1. tetragonal NbAs(101) on a rhombohedral LaAlO₃(101̄4) substrate: ML-r2SCAN+rVV10 with HSE06 band edges (remark: this method failed a lab check) electron Schottky barrier 1.24 eV
2. orthorhombic ScSi(001) on a tetragonal LaCuOSe(100) substrate: ML-r2SCAN+rVV10 with HSE06 band edges (remark: this method failed a lab check) electron Schottky barrier 1.18 eV
3. P-6m2 MoP(10-10) on Pnma SrCaGe(100): ML-r2SCAN+rVV10 with HSE06 band edges (remark: this method failed a lab check) electron Schottky barrier 0.67 eV
4. hexagonal Sc₅Si₃(0001) on a cubic GaSb(111)A substrate, lattice match 3: ML-r2SCAN+rVV10 with HSE06 band edges (remark: this method failed a lab check) electron Schottky barrier 0.40 eV
5. orthorhombic Cu₂SnTe₃(010) on a cubic SrS(100) substrate: ML-r2SCAN+rVV10 with HSE06 band edges (remark: this method failed a lab check) electron Schottky barrier 1.92 eV
6. D03 LaMg₃(100) on a trigonal La₂O₂S(011̄1) substrate: ML-r2SCAN+rVV10 with HSE06 band edges (remark: this method failed a lab check) electron Schottky barrier 0.61 eV
7. trigonal Ag₂F(101̄0) on a monoclinic InGa₃N₄(010) [wurtzite (11-20)] substrate: ML-r2SCAN+rVV10 with HSE06 band edges (remark: this method failed a lab check) electron Schottky barrier 1.07 eV
8. trigonal PtSe₂(0001) on a perovskite GdScO₃(001) substrate: ML-r2SCAN+rVV10 with HSE06 band edges (remark: this method failed a lab check; 4f levels left out) electron Schottky barrier 4.52 eV
9. tetragonal Hf₃Ge₂(110) on a rhombohedral Ba₃As₂O₈(0001) substrate: ML-r2SCAN+rVV10 with HSE06 band edges (remark: this method failed a lab check) electron Schottky barrier 0.73 eV
10. cubic AuZn(110) on a tetragonal CuAlS₂(101) substrate: ML-r2SCAN+rVV10 with HSE06 band edges (remark: this method failed a lab check) electron Schottky barrier 1.88 eV
11. orthorhombic Y₃Ge₅(001) on a rhombohedral Bi₂Se₃(0001) substrate: ML-r2SCAN+rVV10 with HSE06 band edges (remark: this method failed a lab check) electron Schottky barrier -0.79 eV
12. fcc Ag(111) on a β-TeO₃(011̄2) substrate, lattice match 4: ML-r2SCAN+rVV10 with HSE06 band edges (remark: this method failed a lab check) electron Schottky barrier 0.20 eV